Estimated by a model fitted to DFT

With ML-predicted r2SCAN+rVV10, we obtain for Ca2Sn(100) (Pnma) covered by NiSb(10-10) (P63/mmc) (remark: this method failed a lab check: work of separation) a work of separation of 1.5 J/m².
Calculations on CaMg2Sb2(0001) (P-3m1) covered by InGaP2(100) (P-4m2) [zincblende (110)] with ML-predicted r2SCAN+rVV10 yield a work of separation of 0.9 J/m².
With ML-predicted r2SCAN+rVV10, we obtain for HfTe5(010) (Cmcm) covered by W(110) (Im-3m) a work of separation of 1.6 J/m².
Calculations on Sr3P2O8(0001) (R-3m) covered by NaBiO3(0001) (R-3) with ML-predicted r2SCAN+rVV10 yield a work of separation of 1.4 J/m².
Calculations on Cu15Si4(100) (I-43d) covered by V3Sn(100) (Pm-3n) with ML-predicted r2SCAN+rVV10 yield a work of separation of 3.4 J/m².
With ML-predicted r2SCAN+rVV10, we obtain for TaN(11-20) (P-62m) covered by Fe(100) (Im-3m) a work of separation of 3.3 J/m².
With ML-predicted r2SCAN+rVV10, we obtain for PaAs(100) (Fm-3m) covered by TbMg(100) (Pm-3m) a work of separation of 2.3 J/m².
Calculations on TiAl(101) on MgB2(10−11) (aluminium diboride structure) with ML-predicted r2SCAN+rVV10 (remark: this method has passed no lab check, and failed one on pairs that react) yield a work of separation of 3.4 J/m².
Calculations on BiO2(100) (C2/c) covered by MoN(11-20) (P63mc) with ML-predicted r2SCAN+rVV10 (remark: this method failed a lab check: work of separation) yield a work of separation of 3.9 J/m².
With ML-predicted r2SCAN+rVV10, we obtain for TaB(001) (Cmcm) covered by Nb3B4(001) (Immm) a work of separation of 5 J/m².
Calculations on Ti2C(111) (Fd-3m) covered by FePt(001) (P4/mmm) with ML-predicted r2SCAN+rVV10 yield a work of separation of 5 J/m².
Calculations on Sr3Ti2O7(001) (I4/mmm) covered by RbLaS2(10-14) (R-3m) with ML-predicted r2SCAN+rVV10 yield a work of separation of 0.6 J/m².